WP₂(010) contact on TlSe(110)
functional: ML-r²SCAN+rVV10 with HSE06 band edges
remark: this method failed a lab check
n-type Schottky barrier: 0.3 eV

amorphous Ti54Si24Al18La4 oxynitride with 39% N
functional: an ML model of a learned potential
mass density ρm: 3.9 g/cc

NiF3 (R-3)
functional: ML-PBEsol+U
remark: without LO-TO splitting
top zone-centre optical mode: 597 cm⁻¹

bilayer HfTe2
functional: ML-r²SCAN+rVV10
remark: this method failed a lab check
W_sep: 0.31 J m-2

Mg1 Na1 O4 V1 (R3̄, No. 148)
functional: ML-r²SCAN+U
enthalpy of formation: -2.6 eV atom⁻¹

ordered CaTe₀.₅Se₀.₅ (R3̄m, No. 166)
functional: ML-r²SCAN+rVV10
enthalpy of formation: -2.1 eV atom⁻¹

As2 Ca1 Ga2 (R3̄m, No. 166), Si on the As site (SiAs)
functional: ML-r²SCAN with HSE06 band edges
remark: further charges may be stable
(0/1-) defect level above the top of the valence band: 0.0 eV

monoclinic ZnAs₂, Ge on the As site (GeAs)
functional: ML-HSE06
remark: further charges may be stable
(1+/0) defect level above the top of the valence band: 0.0 eV

W(110) coating on wurtzite-structured GaN(101̄0)
functional: ML-r²SCAN+rVV10 with HSE06 band edges
n-type Schottky barrier: 1.1 eV

amorphous Al₂O₃–Pt₃Ga interface
functional: ML-r²SCAN
remark: a learned potential made the glass; this method failed a lab check
effective work function (EWF): 5.0 eV

Cu(111) on NaF(001) (rock salt structure)
functional: ML-r²SCAN+rVV10 with HSE06 band edges
n-type Schottky barrier: 4.3 eV

CuGaCr4Se8 (F-43m), Ga vacancy
functional: ML-DD-RSH-CAM
remark: further charges may be stable
(0/1-) defect level above the top of the valence band: 0.3 eV

SiSe₂(110)/InSe(0001) [P6₃/mmc] interface
functional: ML-r²SCAN+rVV10 with HSE06 band edges
band offset VBM(film) − VBM(substrate): -0.6 eV

IrO₂(110)/Rh(110) interface
functional: ML-r²SCAN+rVV10
remark: this method failed a lab check
ideal work of separation: 2.9 J m-2

Cs3 I9 Mo2 (P6₃/mmc, No. 194), for T = 300 K
functional: ML-r²SCAN+U+rVV10
phonon thermal conductivity of the isotopically pure crystal: 0.30 W/mK

HfRh₃/AlN(101̄0) contact
functional: ML-r²SCAN
interfacial energy γ: 2.1 J m-2

Mn2 P2 Se6 Si1 Te1 (C2, No. 5)
functional: ML-r²SCAN
shear modulus G: 12 GPa

AgSiSbTe glass (atomic ratio Ag:Si:Sb:Te = 26:6:45:23)
functional: ML-r²SCAN
remark: a learned potential made the glass
static relative permittivity: 35

Al1 Li4 Sr1 (Cmcm, No. 63)
functional: ML-r²SCAN
estimated band gap Eg: 0.0 eV

Cu(001) coating on CuAl2-structured Mo₂B(101)
functional: ML-r²SCAN+rVV10
remark: this method failed a lab check
ideal work of separation: 3.8 J m-2

CuPd(110) coating on litharge-structured SnO(001)
functional: ML-r²SCAN+rVV10 with HSE06 band edges
n-type Schottky barrier: -0.2 eV

Sr3(PO4)2 (Cmce), (111) surface, from the bulk band edges
functional: ML-r²SCAN
IP: 4.9 eV

Al5 Ge1 Rh6 (Immm, No. 71)
functional: ML-r²SCAN
plasma frequency: 4.5 eV

amorphous Al₂O₃–crystalline Nb₃MoC₄ interface, interfacial oxygen 7 nm⁻²
functional: ML-r²SCAN
remark: a learned potential made the glass
work of separation with slabs frozen at the interface geometry: 1.8 J m-2

Hf3Al2V3O2 (P4mm), Al and Hf on each other's sites, charge: 0
functional: ML-r²SCAN
formation energy of a pair of neighbouring anti-site defects: 1.9 eV

TaO₂(100) contact on ScAlN₂(010) [wurtzite (10-10)]
functional: ML-r²SCAN+rVV10 with HSE06 band edges
remark: this method failed a lab check
n-type Schottky barrier: 1.7 eV

Al5 Ti2 Tm1 (I4/mmm, No. 139), Tm_Ti–Ti_Tm double antisite, charge: 0
functional: ML-r²SCAN
formation energy of a pair of neighbouring anti-site defects: 0.9 eV

C4 N6 Ta11 Ti1 (C2/c, No. 15)
functional: ML-r²SCAN
plasma frequency: 4.0 eV

PaAs₂(001)/CsF(100) interface
functional: ML-r²SCAN+rVV10
remark: this method failed a lab check
ideal work of separation: 0.3 J m-2

AuSb2 on Si(110)
functional: ML-r²SCAN with HSE06 band edges
remark: this method failed a lab check
n-type Schottky barrier: 0.7 eV

Ir1 Ni1 Se6 (P1̄, No. 2)
functional: ML-DD-RSH-CAM with spin-orbit coupling
estimated band gap Eg: 1.0 eV

Bi1 K1 Li1 O3 Rb1 (P1, No. 1)
functional: ML-r²SCAN
compression modulus: 27 GPa